Cu6P3Se4S (space group P-1), at 300 K | ML-r2SCAN meta-GGA | κ_L (isotopically pure): 1.27 W m-1 K-1
strontium bismuth arsenide Sr3BiAs (space group Pmmn), at 300 K | ML-r2SCAN meta-GGA | κ_L (isotopically pure): 0.82 W m-1 K-1